Compound; Method; Remark; Density ρ [g/cm^3]
amorphous B-Zr-O-N (cation ratio B:Zr = 95:5, N/(N+O) = 0.21); ML-r2SCAN+rVV10; a learned potential made the glass; 2.17
amorphous Zn–Te–Se (11 at.% Zn, 35 at.% Te and 54 at.% Se); ML-r2SCAN+rVV10; a learned potential made the glass; 5.02
amorphous Fe–Co–B (77 at.% Fe, 8 at.% Co and 15 at.% B); ML-r²SCAN; a learned potential made the glass; 7.52
amorphous Sn–As–Sb–Te (9 at.% Sn, 37 at.% As, 18 at.% Sb and 36 at.% Te); ML-r2SCAN+rVV10; a learned potential made the glass; 5.68
amorphous W66Al26Mg8 oxide; ML-r2SCAN+rVV10; a learned potential made the glass; 5.01
amorphous Co–W–B (85 at.% Co, 3 at.% W and 12 at.% B); ML-r²SCAN; a learned potential made the glass; 9.12
amorphous Al52Ni30Si18 oxynitride with 13% N; ML-r2SCAN+rVV10; a learned potential made the glass; 3.52
amorphous Ca–Mg–La (73 at.% Ca, 22 at.% Mg and 5 at.% La); ML-r²SCAN; a learned potential made the glass; 2.05